Predictions of a model fitted to DFT for possibly hypothetical materials

BAl2As3 in Cc by ML-r2SCAN+rVV10 and r2SCAN -> largest longitudinal piezoelectric modulus d 1.0 pC/N
Cd$_{5}$SeS$_{4}$ in No. 119 by ML-r2SCAN+rVV10 and r2SCAN -> largest longitudinal piezoelectric modulus d 7.6 pC/N
Li$_{3}$GaHfO$_{5}$ in No. 33 by ML-r2SCAN meta-GGA -> largest longitudinal piezoelectric modulus d 7.9 pC/N
Nb$_{3}$As(PO$_{4}$)$_{6}$ in No. 121 by ML-r2SCAN meta-GGA -> largest longitudinal piezoelectric modulus d 7.6 pC/N
Zn$_{2}$Te$_{3}$O$_{8}$ in No. 1 by ML-r2SCAN+U and HSE06 -> largest longitudinal piezoelectric modulus d 20.5 pC/N
WO$_{2}$Cl$_{2}$ in No. 9 by ML-r2SCAN+rVV10 and r2SCAN -> largest longitudinal piezoelectric modulus d 41.0 pC/N
MoO$_{2}$Cl$_{2}$ in No. 9 by ML-r2SCAN+rVV10 and r2SCAN -> largest longitudinal piezoelectric modulus d 47.9 pC/N
Ba$_{2}$NbN$_{3}$ in No. 36 by ML-r2SCAN meta-GGA -> largest longitudinal piezoelectric modulus d 20.3 pC/N
C$_{3}$H$_{3}$NaMnO$_{6}$ in No. 198 by ML-r2SCAN+U+rVV10 and HSE06 -> largest longitudinal piezoelectric modulus d 7.1 pC/N
BaRuTeO$_{6}$ in No. 149 by ML-r2SCAN meta-GGA -> largest longitudinal piezoelectric modulus d 2.6 pC/N
CdAg$_{8}$Sn$_{3}$Hg$_{3}$GeS$_{16}$ in No. 31 by ML-r2SCAN meta-GGA -> largest longitudinal piezoelectric modulus d 12.7 pC/N
Ni$_{4}$B$_{6}$O$_{12}$Se in No. 217 by ML-r2SCAN meta-GGA -> largest longitudinal piezoelectric modulus d 3.9 pC/N
CdMg4Te5 in P3m1 by ML-r2SCAN+rVV10 and r2SCAN -> largest longitudinal piezoelectric modulus d 7.3 pC/N
Li$_{4}$CdSi$_{2}$S$_{7}$ in No. 5 by ML-r2SCAN and PBEsol+U -> largest longitudinal piezoelectric modulus d 5.6 pC/N
Zn4CdSiTeSe6 in P3 by ML-r2SCAN meta-GGA -> largest longitudinal piezoelectric modulus d 2.5 pC/N
Li$_{3}$ScSiO$_{5}$ in No. 33 by ML-r2SCAN meta-GGA -> largest longitudinal piezoelectric modulus d 9.2 pC/N
IrSi3P2 in P1 by ML-r2SCAN meta-GGA -> largest longitudinal piezoelectric modulus d 0.9 pC/N
Rb3Ta(O2)4 in I-42m by ML-r2SCAN meta-GGA -> largest longitudinal piezoelectric modulus d 9.0 pC/N
Gd12BiAs3O24 in Cmc21 by ML-r2SCAN and HSE06 -> largest longitudinal piezoelectric modulus d 9.4 pC/N
Ba$_{4}$ZnHgP$_{4}$ in No. 36 by ML-r2SCAN meta-GGA -> largest longitudinal piezoelectric modulus d 13.6 pC/N
SrP$_{16}$Pd$_{3}$ in No. 168 by ML-r2SCAN meta-GGA -> largest longitudinal piezoelectric modulus d 5.6 pC/N
β-Li$_{3}$AsO$_{4}$ by ML-r2SCAN meta-GGA -> largest longitudinal piezoelectric modulus d 8.1 pC/N
Ca$_{2}$ZnSbAs in No. 36 by ML-r2SCAN+rVV10 and r2SCAN -> largest longitudinal piezoelectric modulus d 6.6 pC/N
Cu$_{2}$CdSnTe$_{4}$ in No. 82 by ML-r2SCAN+rVV10 and r2SCAN -> largest longitudinal piezoelectric modulus d 1.2 pC/N
Sr5Li4Ca19Sb12Cl2 in P21 by ML-r2SCAN+rVV10 and r2SCAN -> largest longitudinal piezoelectric modulus d 3.9 pC/N
P$_{2}$SO$_{6}$ in No. 18 by ML-r2SCAN+rVV10 and r2SCAN -> largest longitudinal piezoelectric modulus d 2.6 pC/N
Nb$_{2}$Co$_{2}$GaAu in No. 122 by ML-r2SCAN meta-GGA -> largest longitudinal piezoelectric modulus d 4.9 pC/N
H$_{3}$AsO$_{4}$ in No. 31 by ML-r2SCAN meta-GGA -> largest longitudinal piezoelectric modulus d 9.5 pC/N
NaGeON in Pca21 by ML-r2SCAN meta-GGA -> largest longitudinal piezoelectric modulus d 5.6 pC/N
Gd$_{5}$Y$_{3}$O$_{12}$ in No. 24 by ML-r2SCAN and HSE06 -> largest longitudinal piezoelectric modulus d 0.0 pC/N
MgCdS$_{2}$ in No. 182 by ML-r2SCAN meta-GGA -> largest longitudinal piezoelectric modulus d 5.9 pC/N
Cu$_{2}$CdGeTe$_{4}$ in No. 31 by ML-r2SCAN meta-GGA -> largest longitudinal piezoelectric modulus d 1.5 pC/N